Properties predicted by machine learning (not simulated directly)

Crystal & Space group & Method & Elastic constant (C12) [GPa] \\
\hline
Se3CrRh4 & R-3m & ML-r2SCAN & 96 \\
Al2Ir3La & P6/mmm & ML-r2SCAN & 94 \\
BaY2Ta3In3Fe2 & R-3m & ML-r2SCAN & 53 \\
Al3Ag & P21/m & ML-r2SCAN & 66 \\
PtTiHf2N & P4/mmm & ML-r2SCAN & 116 \\
Cu6Li3BaSi6 & P-31c & ML-r2SCAN & 53 \\
Y4AsS3 & I4/mmm & ML-r2SCAN+rVV10 & 22 \\
Ti12Zn3Ga & P4/mmm & ML-r2SCAN & 84 \\
Ta4BaC2 & Cmcm & ML-r2SCAN & 90 \\
SnAlZnSb3 & Imm2 & ML-r2SCAN+rVV10 & 22 \\
V3Zn6Cu6Au2 & P2/m & ML-r2SCAN & 99 \\
C14H8Cl2 & P21 & ML-r2SCAN+rVV10 & 9 \\
Nb2NiGa3 & R-3m & ML-r2SCAN & 105 \\
Pb5Ga2S9 & C2/m & ML-r2SCAN+rVV10 & 27 \\
TlMoBe & P63/mmc & ML-r2SCAN & 94 \\
Zr6Cu3As3Se13 & R-3m & ML-r2SCAN+rVV10 & 43 \\
C10H10Br8As2Sn & P-1 & ML-r2SCAN+rVV10 & 7 \\
Pd2Ir4Zn9Mg12 & Amm2 & ML-r2SCAN & 71 \\
In2Zn3 & R-3m & ML-r2SCAN & 46 \\
HfCo2Ge & C2/m & ML-r2SCAN & 116 \\
K2PtN2 & P-3m1 & ML-r2SCAN & 21 \\
Zr3Fe4 & R-3 & ML-r2SCAN & 94 \\
Zn4Ag3Gd & P4/mmm & ML-r2SCAN & 65 \\
MoHfSb4 & Cm & ML-r2SCAN & 46 \\